CdxMg1−xSe (x = 0.0625)/GaAs interface, (001) orientation, at the in-plane lattice constant of GaAs | ML-HSE06+SOC (remark: this method failed a lab check) | conduction-band offset (second layer minus the first layer): -0.34 eV
amorphous calcium silicon gallium oxide (Si/(Ca+Si+Ga) = 0.2, Ga/(Ca+Si+Ga) = 0.19) | ML-r²SCAN+rVV10 (remark: a learned potential made the glass) | E-modulus: 76 GPa
Sr2MgB2O6 in C2/m, at 300 kelvin | ML-r²SCAN | phonon thermal conductivity of the isotopically pure crystal: 4.7 W/mK
Sn4Co3Fe in P-6m2 | ML-r²SCAN | B_0: 106 GPa
amorphous lead silicon oxide (Si/(Pb+Si) = 0.32) | ML-r²SCAN+rVV10 (remark: a learned potential made the glass) | density ρ: 6.81 g cm⁻³
a-IGTO (Ga:Sn:In = 38:36:26) | ML-r²SCAN+rVV10 (remark: a learned potential made the glass) | per-atom formation energy: -1.84 eV/atom
SnAuYS3 in Pnma, Sn_Au | ML-r²SCAN with HSE06 band edges (remark: further charges may be stable) | (+/0) donor level above the valence band: 0.82 eV
Sr2H3Br in P-3m1, (10-11) surface, from the bulk band edges | ML-HSE | ionization energy: 4.13 eV
Cu2Ti4S in Fd-3m, single Cu ↔ Ti site swap, charge: 0 | ML-r²SCAN | energy cost of swapping two nearby atoms: 1.25 eV
SnZrMgO4 in Pnma, (010) surface plane | ML-r²SCAN+rVV10 | ionization energy: 5.07 eV
IrNiCuLaSr in C2/m | ML-r²SCAN | formation energy per atom: -0.32 eV/atom
GaIn2LaCa2O8 in Cm | ML-HSE | predicted band gap: 3.60 eV
Tm2BaSe4 in Pnma | ML-r²SCAN+rVV10 | B_0: 60 GPa
La5Sb4O16 in P-1 | ML-r²SCAN+U and HSE06 | total (electronic + ionic) dielectric constant: 26.1
Zn3MgS4 in P-43m | ML-r²SCAN | hole eff. mass: 0.97 mₑ
Ba12Ca3Fe8C in P63mc | ML-GGA-PBEsol | B_0: 18.0 GPa